1. La3Mg2Pd3 (P63/mcm): ML-r2SCAN −ε_1/ε_2 at 633 nm 0.44